# Values estimated by a neural network for possibly hypothetical materials

| formula | symmetry | system | method | remark | result |
|---|---|---|---|---|---|
| monoclinic Ag3 Au2 Sc2 | C2/m, #12 | - | ML-DFT (r2SCAN) | - | ω_p 3.79 eV |
| orthorhombic N4 P3 | Pbam, #55 | - | ML-r2SCAN+rVV10 | - | estimated band gap E_g 2.83 eV |
| amorphous Se60Ca40 oxynitride with 23% N | - | - | ML-r2SCAN+rVV10 | a learned potential made the glass | ΔE_form -1.67 eV per atom |
| hexagonal Al3 La2 Sr1 Y2 Zn5 | P6_3/mmc, #194 | - | ML-DFT (r2SCAN) | - | ω_p 2.49 eV |
| tetragonal Ca1 Sr2 Zn1 | I4/mmm, #139 | - | ML-DFT (r2SCAN) | - | estimated band gap E_g 0.00 eV |
| tetragonal Ni6 Si1 V1 | P4/mmm, #123 | pair of Si_Ni and Ni_Si antisite defects, charge: 0 | ML-DFT (r2SCAN) | - | swap energy ΔE_swap for two nearby atoms 1.02 eV |
| Sr solute in Ag at 450 K | - | - | ML-DFT (r2SCAN) | - | free energy change per solute atom on segregation from the bulk to grain boundaries -0.97 eV |
| I41/amd TaBO4(100) on F-43m BP(111)B, fit 2 | - | - | ML-r2SCAN+rVV10 with HSE06 band edges | - | valence band offset E_v(film) − E_v(substrate) -3.67 eV |
| tetragonal Co1 Hf2 O7 Sr2 | P-42_1m, #113 | neutral O vacancy, O-rich limit | ML-r2SCAN+U | - | E_f 6.25 eV |
| trigonal Fe1 Ru1 Sr2 Zr2 | P-31m, #162 | - | ML-DFT (r2SCAN) | - | orientation-averaged linear expansion coefficient α(300 K) 10.8 ppm/K |
| cubic Al4 Np9 O32 Th3 | Pm-3m, #221 | - | ML-DFT (r2SCAN) | - | ε_∞ 5.57 |
| MoNi4 on CdSe(0001) | - | - | ML-r2SCAN with HSE06 band edges | this method failed a lab check | Schottky barrier height for electrons -0.29 eV |
| HfPt6Pb | P4/mmm | (001) surface | ML-DFT (r2SCAN) | - | adsorption energy of CO calculated with the r²SCAN functional -2.09 eV |
| monoclinic Au2 Ni1 Pd6 | C2/m, #12 | - | ML-r2SCAN+D4 | - | formation enthalpy -0.02 eV per atom |
| Fm-3m TaN(100) on F-43m CuCl(110) | - | - | ML-r2SCAN+rVV10 | this method failed a lab check | W_sep 1.19 J/m² |
| monoclinic Al7 Ca1 Cu1 O17 Si2 | Pm, #6 | - | ML-DFT (r2SCAN) | without LO-TO splitting | highest-frequency Γ mode without LO–TO splitting 1029 cm⁻¹ |